Learned estimates of DFT results for known or invented materials

ML-r2SCAN gives Ba3WO6 (space group R-3) a universal anisotropy index A^U of 1.2.

ML-r2SCAN+rVV10 shifted to the HSE06 gap gives K6Nd3Cu3Pb3S2Cl20 (space group Cmc21) an ideal solar cell efficiency η (thickness L = 0.5 μm, direct absorption) of 3 %.